# Neural-network predictions for known or invented materials (not calculations)

Crystal & Method & Remark & Valence offset (film less substrate) [eV] \\
\hline
AlF3 (0001) on top of Si (111), lattice match 3 & ML-r2SCAN+rVV10 with HSE06 band edges & - & -6.81 \\
C2/c Ta2O5(100) on Fm-3m PbSe(111) & ML-r2SCAN+rVV10 with HSE06 band edges & - & -4.50 \\
YFeO3 (100) on top of hexagonal MoTe2 (0001), lattice match 2 & ML-r2SCAN+rVV10 with HSE06 band edges & - & -1.74 \\
AlSb (110) on top of WS2 (0001) & ML-r2SCAN+rVV10 with HSE06 band edges & - & 0.36 \\
BaSnF6 (10-10) on top of BaO2 (001) & ML-r2SCAN+rVV10 with HSE06 band edges & - & -5.29 \\
BaBiO3 (111) on top of As2Se3 (010), lattice match 2 & ML-r2SCAN+rVV10 with HSE06 band edges & - & -0.01 \\
P4/nmm NdOCl(001) on F-43m ErNiSb(110) & ML-r2SCAN+rVV10 with HSE06 band edges & 4f levels left out & -4.44 \\
KF (100) on top of orthorhombic perovskite BaTiO3 (010) & ML-r2SCAN+rVV10 with HSE06 band edges & - & -2.58 \\
Ia-3 La2O3(110) on Ia-3 Sc2O3(110) & ML-r2SCAN+rVV10 with HSE06 band edges & - & 0.10 \\
InSe (0001) [P63/mmc] on top of MgV2O6 (001) & ML-r2SCAN+rVV10 with HSE06 band edges & - & 2.18 \\
ScAuSn (100) on top of Cu2WS4 (001) & ML-r2SCAN+rVV10 with HSE06 band edges & - & 1.90 \\
Ba3Nb2O8 (0001) on top of CaI2 (0001) & ML-r2SCAN+rVV10 with HSE06 band edges & - & 1.18 \\